Approximate values from a learned model for real and hypothetical materials.

ML-r²SCAN+rVV10 with HSE06 band edges run on Y3TaO7(100) [C222_1] deposited on SrAu2O4(112) [I4_1/a] finished: VBO (film relative to the substrate) = -0.22 eV
ML-r²SCAN+rVV10 run on amorphous La46Al41Si7Hf6 oxide (remark: a learned potential made the glass) finished: elastic modulus = 93 GPa
ML-HSE06 hybrid DFT run on K4Sr2Mg3Pb2S11 (No. 81), substitutional N on the S site (remark: further charges may be stable) finished: acceptor ionization energy (0/-1) = 1.53 eV
ML-r2SCAN meta-GGA run on ScBO3 (No. 15) finished: average linear thermal expansivity at T = 300 K = 5.8 ppm/K